Task: estimate the ML-RPBE result for the (010) surface of Pt3Fe2Ge7 in Cmmm.
Answer: RPBE adsorption energy of C 3.69 eV

Q: What does ML-DFT-HSE06 give for the (102) surface of BeCdGe$_{2}$As$_{4}$ in I-4 (from the bulk band edges)?
A: The ionization potential (IP) is 5.11 eV.

Task: estimate the ML model of a dielectric-dependent hybrid+SOC result for the PbTiO$_{3}$/Ba$_{0.5}$Ca$_{0.5}$SnO$_{3}$ interface on NaTa$_{0.5}$Sb$_{0.5}$O$_{3}$(001) (remark: this method failed a lab check).
Answer: conduction band offset (Ba$_{0.5}$Ca$_{0.5}$SnO$_{3}$ relative to PbTiO$_{3}$) 0.24 eV

Q: What does ML-DFT-r2SCAN give for Al$_{6}$IrO$_{12}$ in R-3 (remark: without LO-TO splitting)?
A: The highest Γ-point phonon frequency is 849 cm-1.

Q: What does ML-DFT-HSE06 give for the (11-3) surface of Zr(AsO$_{4}$)F in Cm (from the bulk band edges)?
A: The ionization potential (IP) is 10.17 eV.

Q: What does ML-r2SCAN and r2SCAN+rVV10 give for BaYAgTeSe$_{2}$ in Cmcm?
A: The static dielectric constant κ is 14.9.

Task: estimate the ML-DFT-r2SCAN result for Sn as a dilute alloying solute in lanthanum (La) in P6$_{3}$/mmc.
Answer: enthalpy of solution from the pure element -1.78 eV

Q: What does ML-DFT-HSE06 give for In on S's site in Ca2AgBiS4 in Fmm2 (remark: further charges may be stable)?
A: The (+/0) thermodynamic transition level above the valence band edge is 0.93 eV.

Q: What does ML-r2SCAN+rVV10 with HSE06 band edges give for a film of monoclinic HfO$_{2}$(11-1) on monoclinic Ga$_{2}$Se$_{3}$(010)?
A: The valence band offset (HfO$_{2}$ relative to Ga$_{2}$Se$_{3}$) is -2.63 eV.

Task: estimate the ML-r2SCAN+D3 result for amorphous As$_{16}$Se$_{84}$ (remark: a learned potential made the glass).
Answer: E$_{form}$ 0.05 eV atom⁻¹

Q: What does ML-DFT-PBEsol give for the (111) surface of BaInSn4 in Cmmm?
A: The E$_{surf}$ is 0.45 J/m^2.

Task: estimate the ML-PBEsol+SOC result for Hf$_{7}$Zr$_{14}$Sc$_{3}$Ge$_{2}$C$_{7}$ in P-6m2.
Answer: bulk resistivity at room temperature 100 μΩ cm

Task: estimate the ML-RPBE result for the (10-10) surface of GdNi$_{2}$Pd$_{3}$ in P6/mmm.
Answer: RPBE adsorption energy of H -0.64 eV

Q: What does ML-r2SCAN+rVV10 give for an orthorhombic Sr$_{2}$PdO$_{3}$(001)/orthorhombic P(010) stack (remark: this method failed a lab check)?
A: The ideal work of separation (W$_{sep}$) is 0.51 J/m^2.

Q: What does ML-DFT-r2SCAN give for Sr$_{3}$Zr$_{3}$Al$_{2}$Te$_{3}$O$_{21}$ in P312?
A: The high-frequency dielectric constant is 3.33.

Task: estimate the ML-r2SCAN+rVV10, without spin-orbit coupling, averaged at 300 K, over all directions result for Li$_{6}$MgSe$_{4}$ in P4$_{2}$/nmc.
Answer: average effective mass of holes 1.39 mₑ